Predictions of a model fitted to DFT for real and hypothetical materials (not simulated directly):

Q: What does ML-r2SCAN with HSE06 band edges give for the Vac(W) defect in Aurivillius-phase Bi2W2O9 (Pbcn) (at the defect's most favorable μ limit) (remark: further charges may be stable)?
A: The charge-state -1 formation energy (EF at the VB maximum) is 8.2 eV.

Q: What does ML-r2SCAN with HSE06 band edges give for the Mg(Ga) defect in Ga3BP4 (I-42m) (at the defect's most favorable μ limit) (remark: further charges may be stable)?
A: The charge-state -1 formation energy (EF at the VB maximum) is 1.6 eV.

Q: What does ML-r2SCAN+rVV10 with HSE06 band edges give for Mg on La's site in LaBi3Te6 (P21/m) (in the growth that favours it most) (remark: further charges may be stable)?
A: The charge-state -1 formation energy (EF at the VB maximum) is 1.2 eV.

Task: estimate the ML-r2SCAN+rVV10 with HSE06 band edges result for the H(i) defect in Cd3BeTe4 (P-43m) (at the defect's most favorable μ limit) (remark: further charges may be stable).
Answer: charge-state -1 formation energy (EF at the VB maximum) 2.9 eV

Task: estimate the ML-r2SCAN+rVV10 with HSE06 band edges result for F on Te's site in LiAlTe2 (I-42d) (in the growth that favours it most) (remark: further charges may be stable).
Answer: charge-state -1 formation energy (EF at the VB maximum) 3.9 eV

Task: estimate the ML-r2SCAN+rVV10 with HSE06 band edges result for the H(i) defect in BaP3 (C2/m) (at the defect's most favorable μ limit) (remark: further charges may be stable).
Answer: charge-state -1 formation energy (EF at the VB maximum) 2.6 eV

Q: What does ML-r2SCAN+rVV10 with HSE06 band edges give for Te on Zn's site in Zn3TeS2 (Fdd2) (in the growth that favours it most) (remark: further charges may be stable)?
A: The charge-state -1 formation energy (EF at the VB maximum) is 4.1 eV.

Task: estimate the ML-r2SCAN+rVV10 with HSE06 band edges result for interstitial H in ScInSe2 (R3m) (in the growth that favours it most) (remark: further charges may be stable).
Answer: charge-state -1 formation energy (EF at the VB maximum) 1.3 eV

Task: estimate the ML-r2SCAN+rVV10 with HSE06 band edges result for the Vac(F) defect in Si3F8 (P2_1/c) (at the defect's most favorable μ limit) (remark: further charges may be stable).
Answer: charge-state -1 formation energy (EF at the VB maximum) 5.7 eV

Q: What does ML-r2SCAN with HSE06 band edges give for the Cr(Cu) defect in Cu2SnSiTe4 (Pmn2_1) (at the defect's most favorable μ limit) (remark: further charges may be stable)?
A: The charge-state -1 formation energy (EF at the VB maximum) is 2.4 eV.

Task: estimate the ML-r2SCAN with HSE06 band edges result for the Mg(Cs) defect in CsCoC4O4 (I-4) (at the defect's most favorable μ limit) (remark: further charges may be stable).
Answer: charge-state -1 formation energy (EF at the VB maximum) 6.8 eV

Task: estimate the ML-r2SCAN+rVV10 with HSE06 band edges result for the Mn(Ti) defect in BaTi2F10 (C2/c) (at the defect's most favorable μ limit) (remark: further charges may be stable).
Answer: charge-state -1 formation energy (EF at the VB maximum) 4.2 eV